Surrogate-model predictions

We ran ML-estimated r2SCAN+rVV10 on F-43m AlSb(110) on Pnma YCrO3(001) and found that its ideal work of separation (W$_{sep}$) is 1.33 J/m^2.
When Pb(111) on HfSiO4(101) (zircon structure) is calculated with ML-estimated r2SCAN+rVV10 (remark: this method failed a lab check: a work of adhesion's change between two substrates), the separation work is 0.71 J/m^2.
When rhombohedral MgPSe$_{3}$(0001) with a hexagonal Ta$_{3}$AlC$_{2}$(0001) overlayer is calculated with ML-estimated r2SCAN+rVV10 (remark: this method failed a lab check: work of separation), the ideal work of separation (W$_{sep}$) is 2.41 J/m^2.
We ran ML-estimated r2SCAN+rVV10 on cubic Mo$_{3}$Si(100) with a cubic Au(111) overlayer and found that its ideal work of separation (W$_{sep}$) is 3.04 J/m^2.
When Fm-3m Au(111) on P6/mmm NbAu2(10-10) is calculated with ML-estimated r2SCAN+rVV10, the ideal work of separation (W$_{sep}$) is 3.9 J/m^2.
We ran ML-estimated r2SCAN+rVV10 on trigonal MgAl$_{2}$C$_{2}$(10-11) with an orthorhombic Pd$_{7}$Se$_{4}$(110) overlayer (remark: this method failed a lab check: work of separation) and found that its ideal work of separation (W$_{sep}$) is 1.9 J/m^2.
We ran ML-estimated r2SCAN+rVV10 on cubic LaSn$_{3}$(110) with a tetragonal TaP(103) overlayer and found that its ideal work of separation (W$_{sep}$) is 1.56 J/m^2.
We ran ML-estimated r2SCAN+rVV10 on hexagonal BaAgSb(0001) with a cubic Mo(100) overlayer (remark: this method failed a lab check: work of separation) and found that its ideal work of separation (W$_{sep}$) is 1.17 J/m^2.